Estimated by a model fitted to DFT

We ran surrogate r2SCAN on Ag in interstitial configuration with charge +2 in HfSiO4 [I41/amd] (zircon-type) and found that its migration energy is 0.28 eV.

When interstitial O with charge +2 in C (diamond-cubic) is calculated with ML-r2SCAN, the diffusion barrier is 3.85 eV.

We ran ML-r2SCAN on Fe interstitial in charge state +2 in Si3N4 [P63/m] (β-phase) and found that its rate-limiting migration barrier is 0.35 eV.

When As(O) diffusing via V(O) [+1] in MgO [Fm-3m] (rock-salt) is calculated with estimated r2SCAN, the activation energy for migration is 3.05 eV.

When interstitially diffusing P with charge +1 in CdTe (zinc-blende) is calculated with ML-predicted r2SCAN, the migration barrier is 0.64 eV.

When diffusing Ta interstitials in charge state +2 in Si [Fd-3m] (diamond-cubic) is calculated with surrogate r2SCAN, the activation energy for migration is 2.36 eV.

When Mo interstitial in charge state +6 in TiO2 [I41/amd] (anatase) is calculated with ML-predicted r2SCAN, the kinetic barrier to long-range diffusion is 2.3 eV.

We ran estimated HSE06 on Zn-site As with an adjacent Zn vacancy in the -1 charge state in zinc-blende ZnSe and found that its energy barrier for diffusion (excluding formation) is 1.8 eV.

When mobile interstitial Te [-2] in GaP (zinc-blende) is calculated with surrogate r2SCAN, the kinetic barrier to long-range diffusion is 1.18 eV.

When Mn atom at an interstitial site carrying total charge +2 in germanium is calculated with ML-r2SCAN, the migration enthalpy is 0.44 eV.

When migration of interstitial Ni in Al2O3 [R-3c] (corundum, charge +3) is calculated with ML-estimated HSE06, the migration energy is 3.28 eV.

We ran ML-r2SCAN on substitutional Y on the Ta sublattice diffusing with a Ta vacancy in Ta [Im-3m] (bcc) and found that its migration barrier is 1.05 eV.

We ran ML-HSE06 on Zr_i with charge 0 in fluorite CaF2 and found that its hopping barrier for long-range diffusion is 1.24 eV.

When Cl hopping via vacancies in SiC [F-43m] (3C, on C's site, paired with a vacancy of C, charge +1) is calculated with estimated r2SCAN, the activation energy for migration is 4.35 eV.

When W in interstitial configuration, q = +3 in rhombohedral LaAlO3 is calculated with estimated r2SCAN, the migration enthalpy is 2.13 eV.

When interstitially diffusing Pd in charge state +1 in In0.5Ga0.5As, with In and Ga in alternate (001) planes (the real alloy is mostly random) is calculated with estimated r2SCAN, the long-range migration barrier is 0.29 eV.